Task: estimate the ML-r²SCAN result for O2InSn9 in P4/mmm.
Answer: atomization energy per atom with SOC 3.12 eV/atom

Q: What does ML-r²SCAN give for Mn3Cr3Co2Ni4 in P4/mmm?
A: The cohesion energy is 4.11 eV/atom.